| compound | space group | functional | remark | result |
|---|---|---|---|---|
| P-3m1 Sb2Te(0001) on Fm-3m PbSe(100), fit 2 | - | ML-r2SCAN+rVV10 with HSE06 band edges | this method failed a lab check | φ_Bn 0.1 eV |
| Cs2Ba3Cu2Sb2S10 | C2/m | ML-HSE06 hybrid DFT | - | predicted band gap 2.3 eV |
| Rb2ZnSiTe4 | I-42m | ML-HSE06 hybrid DFT | - | ε_∞ 5.7 |
| monoclinic C4H17N11 | P21/m | ML-r2SCAN+rVV10 | - | formation energy -0.2 eV/atom |